Estimated by a model fitted to DFT

Formula & Theory & Remark & Result \\
\hline
NbRuSb(100) covered by MgPd(100) & ML-predicted r²SCAN+rVV10 & this method failed a lab check: work of separation & work of interfacial separation 2.7 J/m² \\
Ta(110) on NiGe(210) (MnP structure) & ML-predicted r²SCAN+rVV10 & this method has passed no lab check, and failed one on pairs that react & work of separation (WoS) 3.56 J/m² \\